Formula & Space group & Functional & Remark & Minimum lattice thermal conductivity [W/m-K] \\
\hline
Ti$_3$SnGePt & P4/mmm & ML-r2SCAN & probably metallic, and in good metals electrons carry most of the heat & 0.88 \\
Ti$_5$Ge$_3$O & P6$_3$/mcm & ML-r2SCAN & probably metallic, and in good metals electrons carry most of the heat & 1.46 \\
Li$_2$CeSc$_2$Se$_6$ & C2/m & ML-r2SCAN+rVV10 & - & 0.564 \\
AgYPdMg & Amm2 & ML-r2SCAN & probably metallic, and in good metals electrons carry most of the heat & 0.591 \\